1. Mg2Sn2As3P (C2), P vacancy: ML-DD-RSH-CAM (remark: further charges may be stable) transition level ε(-1/0) measured from the VBM 1.03 eV
2. monoclinic Au₃NaCe₂Se₆ (C2/m): ML-r2SCAN+rVV10 predicted bandgap 0.64 eV
3. A15 Nb₃Te: ML-DFT-r2SCAN direction-averaged coefficient of linear thermal expansion (CLTE) at room temperature 7.9 ×10⁻⁶ K⁻¹
4. monoclinic AlSb₂S₄Br (C2/m): ML-r2SCAN+rVV10 predicted bandgap 1.79 eV
5. amorphous Ge–As–Te (32 at.% Ge, 48 at.% As and 20 at.% Te): ML-r2SCAN+rVV10 (remark: a learned potential made the glass) tensile modulus 35.0 GPa
6. YSc2Si4HgO7 (C2/c): ML-DFT-r2SCAN (remark: without LO-TO splitting) highest optical phonon frequency at Γ 911 cm⁻¹
7. tetragonal La₂PtSn (I4/mmm): ML-DFT-r2SCAN plasma frequency ωp 2.86 eV
8. monoclinic Ag₄Ru₁₃Rh₂ (C2/m): ML-DFT-r2SCAN bulk modulus 211 GPa
9. hexagonal Y₃Sc₆Zn₂Co₂Ru₁₀ (P6̄m2): ML-DFT-r2SCAN predicted bandgap 0.00 eV
10. TiRe(110) [Pm3̄m] on InSe(0001) [P6̄m2]: ML-r2SCAN+rVV10 (remark: this method failed a lab check) ideal work of separation 1.79 J/m^2
11. Ta2O4(CO3) (P21/c): ML-r2SCAN+rVV10 valence-band hole effective mass 4.9 mₑ
12. interface of Ge₀.₅₃₁₂₅Si₀.₄₆₈₇₅ with Ge₀.₃₁₂₅Si₀.₆₈₇₅ grown on Si(001): ML-HSE06 + spin-orbit coupling (remark: this method failed a lab check) conduction band lineup (second layer measured from the first layer) -0.09 eV
13. Fm-3m Pt(100) on P-4m2 InGaP2(112) [zincblende (110)]: ML-r2SCAN+rVV10 with HSE06 band edges (remark: this method failed a lab check) electron barrier height 0.83 eV
14. Ga4Sb3P (I-42m), at 300 K: ML-r2SCAN+rVV10 isotope-pure lattice thermal conductivity (LTC) 22.1 W/(m K)
15. P4/mmm MnPt(110) on P42/nmc ZrO2(100): ML-r2SCAN+rVV10 (remark: this method failed a lab check) ideal work of separation 1.74 J/m^2
16. monoclinic Li₂Ga₂Se₃S (C2), point defect Ca_Li, growth conditions most conducive to defect formation: ML-r2SCAN with HSE06 band edges (remark: further charges may be stable) formation energy with the Fermi level at midgap 0.85 eV
17. rhombohedral RaGeF₆ (R3̄): ML-DFT-r2SCAN G 24.1 GPa
18. amorphous Si₀.₄₂Na₀.₃₁P₀.₁₇B₀.₁Ox: ML-r2SCAN+rVV10 (remark: a learned potential made the glass) tensile modulus 43.5 GPa
19. rhombohedral RbFe(CO₃)₂ (R3̄): ML-r2SCAN+U formation energy -1.74 eV/atom
20. (101̄1) trigonal Fe₂HfAs₃ surface (P3̄m1): ML-RPBE RPBE ΔE_ads(*H) -0.04 eV
21. amorphous Si85Zr15 oxide: ML-DFT-r2SCAN (remark: a learned potential made the glass) low-frequency dielectric constant 4.92
22. RaTi5O11 (P21/c), interstitial Ti: ML-DFT-HSE06 (remark: further charges may be stable) transition level ε(0/+1) measured from the VBM 4.08 eV
23. VB₂ contact on AlGaN₂(0001̄): ML-DFT-r2SCAN interface energy per unit area 1.48 J/m^2
24. amorphous Al₀.₄₆Si₀.₃₁La₀.₂₃Ox: ML-DFT-r2SCAN (remark: a learned potential made the glass) formation energy per atom (ΔEf) -3.23 eV/atom
25. Rh (Fm-3m), dilute As solute: ML-DFT-r2SCAN heat of solution with respect to the pure elemental solute -0.21 eV
26. crystalline ZrAgN2 on amorphous HfSiO4: ML-DFT-r2SCAN (remark: a learned potential made the glass; this method failed a lab check) effective work function 4.24 eV
27. (100) tetragonal zinc gallium telluride surface (I4̄): an ML model of the study of adsorption in HSE06 (starting from r2SCAN+rVV10's structures) HSE06-calculated sulfur adsorption energy ΔE_S 0.12 eV
28. SrCu2 (Fd-3m), (311) surface: ML-DFT-r2SCAN surface energy γ 0.62 J/m^2
29. monoclinic Ba₈CuN₂ (C2/m): ML-r2SCAN+rVV10 G 4.31 GPa
30. tetragonal CoGaRhO₄ (P4₁22), neutral point defect V_O, O-rich conditions: ML-DFT-r2SCAN E_form 3.80 eV
31. monoclinic Y₃MoN₅ (P2₁/c), point defect Hᵢ, growth conditions most conducive to defect formation: ML-r2SCAN with HSE06 band edges (remark: further charges may be stable) formation energy with the Fermi level at midgap 0.23 eV
32. KGeBiSe3 (P21/m): ML-r2SCAN+rVV10 formation energy -0.67 eV/atom